These calculated values have been blurred a little, so none is exact.

Property: interfacial segregation energy relative to bulk GaAs; system: H as an interstitial at the interface of In0.5Ga0.5P on GaAs(001) (1.56×10¹⁴ per cm²); approximate DFT-HSE06 value: -0.19 eV.
Here the upper-bound migration barrier for 3D percolation for Pd migration by the interstitial mechanism in ZnO (P63mc, wurtzite, charge +1, unpaired electrons: 1) is given by approximate DFT-r2SCAN as about 1.10 eV.
Method: approximate DFT-r2SCAN; property: interfacial segregation energy relative to bulk Al$_{0.25}$Ga$_{0.75}$As; structure: interstitial H at the Al$_{0.25}$Ga$_{0.75}$As/GaAs(001) interface (1.56×10¹⁴ atoms/cm²); value: 0.0 eV.
Modelling $\mathrm{Na_{i}}$ diffusion in zinc-blende InP (#216, singly positive) with approximate DFT-r2SCAN, one finds that the migration barrier for 3D percolation is about 1.19 eV.
For a system consisting of Zn0.4375Mg0.5625Te/CdS0.3125Te0.6875 on CdS0.3125Te0.6875(001), the approximate HSE06 with spin–orbit coupling barrier height for holes going from the first layer to the second layer is -0.29 eV.
Turning to Tl substituting for Ge or Si at the Ge/Si(001) heterointerface (1.69×10¹⁴ atoms/cm²), the approximate DFT-HSE06 segregation energy from bulk Ge amounts to 0.06 eV.
Within the approximate r2SCAN+rVV10 with HSE06 band edges approximation, the barrier height for holes going from the bottom layer to the top layer for the 2D heterostructure BN/HfS$_{2}$ (remark: this method failed a lab check: barrier for holes) takes the value -0.05 eV.
Using approximate DFT-HSE06, we find that the E$_{b}$ for neutral pair from neutral constituents (energy cost of separating the pair) for interstitial F next to interstitial F in 4H-SiC (P63mc) is 4.03 eV.
Approximate DFT-HSE06 (6+/5+) charge transition level below the CBM for a nitrogen substitutional on oxygen neighboring a phosphorus substitutional on silicon in HfSiO$_{4}$ (#141) (remark: N_O–P_Si(+6) may not be converged; N_O–P_Si(+5) may not be converged; the host may rearrange around N_O–P_Si(+6)): about 6.8 eV.
In this work, the energy for In-site substitution in the In$_{0.5}$Al$_{0.5}$As interior with respect to the main interfacial site for Si replacing Al or In at the interface of In$_{0.5}$Al$_{0.5}$As grown on InP(001) (1.43×10¹⁴ atoms/cm²) at the approximate DFT-r2SCAN level is 0.28 eV.
With the approximate DFT-HSE06 functional, the E$_{b}$ for neutral pair from neutral constituents (energy cost of separating the pair) for a tungsten divacancy in 2H-WS$_{2}$ (#194) works out to 2.8 eV.
Result for the W Σ3(112) GB with interstitial F (site 1), interstitial Si (site 3) and substitutional S (tight site) in a 3× supercell, approximate HSE06 (Ansatz, on a learned potential's structure, mesh ang: 32) level, average segregation energy per defect: -0.05 eV.
For a molybdenum substitutional on indium neighboring a zirconium substitutional on indium in c-In$_{2}$O$_{3}$, the (4+/3+) charge transition level above the VBM at the approximate DFT-r2SCAN level of theory is about 0.65 eV.
The approximate DFT-HSE06 prediction for the energy of an interstitial in bulk GaSb relative to the main interface site of interstitial Cu at the InAs/GaSb(001) interface (1.33×10¹⁴ atoms/cm²) is about 0.13 eV.
For reference, the approximate DFT-r2SCAN E(Si site, 1st atomic layer of Si) − E(main interface site) for tellurium occupying germanium or silicon sites at the interface of silicon grown on (001)-oriented Si$_{0.75}$Ge$_{0.25}$ (1.66×10¹⁴ atoms/cm²) (remark: the alloy is an ordered stand-in) is about 0.05 eV.
We report the approximate DFT-r2SCAN E$_{b}$ for $\mathrm{Si_{Ga}}^{•}$ + $\mathrm{V_{Ga}}$′′ -> ($\mathrm{Si_{Ga}}$-$\mathrm{V_{Ga}}$)′ (energy cost of separating the pair) for Si on Ga's site next to a vacancy of Ga in wurtzite GaN (P63mc) as 1.04 eV.
The table lists the approximate DFT-HSE06 energy barrier for migration along [0 0 1] for diffusion of the $\mathrm{Al_{Zr}}$-$\mathrm{V_{Zr}}$ complex in monoclinic ZrO$_{2}$ (#14, net charge -5) (remark: The guest and the vacancy have formal charges of one sign, so they may repel, and be kept together only by the definition) as about 1.80 eV.
Checked the approximate dielectric-dependent hybrid with spin–orbit coupling barrier height for electrons going from the first layer to the second layer for the β-Al$_{0.75}$In$_{0.5}$Ga$_{0.75}$O$_{3}$/β-Al$_{0.75}$Ga$_{1.25}$O$_{3}$ heterojunction, coherently strained to (010)-oriented β-Al$_{1.25}$In$_{0.5}$Ga$_{0.25}$O$_{3}$ and got about 0.74 eV.
